Every entry in this file is a machine-learned estimate of what the listed functional would return, not a calculated or measured result. Some random noise has been added.

Modelling Zr at an interstitial site at the plane of contact between TiCu and Si (001) (remark: an idealized interface) with ML-estimated r2SCAN, one finds that the segregation energy (minimum dopant energy over interface sites minus its energy within the semiconductor) is -3.1 eV.
When interstitial Ag at the interface of a-Ta0.8Zr0.2O2.4 on SiGe3 (001) (remark: an idealized interface; a learned potential made the glass) is treated with ML-estimated r2SCAN, the segregation energy (final minus initial energy as the dopant leaves the semiconductor interior for the best interface site) is -1.64 eV.
Within ML-estimated r2SCAN+rVV10, the impurity-modified work of separation for Pb (111) on Zr-terminated Zr2SnC (0001) (211 MAX structure) with Mn at a coverage of 0.43 ML between them (remark: this method has passed no lab check, and failed one on pairs that react) comes to 2.8 J m-2.
For the Zn-Al pair (Zn_{Ge}–Alᵢ) in diamond-cubic germanium (#227), the ML-estimated HSE06 association energy for neutral pair from neutral constituents (energy cost of separating the pair) is about 1.9 eV.
We consider a titanium vacancy complexed with a boron interstitial (V_Ti–B_i) in anatase (TiO2), for which the ML-estimated HSE06 binding energy (positive if they attract) (between neutral defects) is about 7.05 eV.
Next is the V_Ga–La_Ga pair in gallium antimonide GaSb, where ML-estimated HSE06 puts the binding energy (positive if they attract) (between neutral defects) at 1.25 eV.
For the interface segregation energy for Ga on a host lattice site in the interfacial region of LaGa2/Si (001) (remark: an idealized interface), the ML-estimated r2SCAN value is about -1.2 eV.
The value we adopt for the ML-estimated r2SCAN+rVV10 relaxed separation work (lower of the values for leaving the impurity on the film or on the substrate) of Ru (0001) deposited over F at 10.8 atoms per nm² on MgGa2O4 (001) (spinel structure) (remark: this method failed a lab check: a work of adhesion's change between two substrates) is about 0.9 J m-2.
